Surrogate-model predictions

- WN(0001)/Ag2F(10-10) interface: surrogate r2SCAN+rVV10 work per unit area to separate the interface into two free surfaces 2.74 J m-2
- ZrNi3(10-10)/ZnO(10-10) interface: surrogate r2SCAN+rVV10 (remark: this method failed a lab check: work of separation) work per unit area to separate the interface into two free surfaces 2.9 J m-2
- LiGa(110)/Mo5Si3(101) interface: surrogate r2SCAN+rVV10 work per unit area to separate the interface into two free surfaces 2.56 J m-2
- Ti2GaC(0001)/Ta(111) interface: surrogate r2SCAN+rVV10 work per unit area to separate the interface into two free surfaces 4.05 J m-2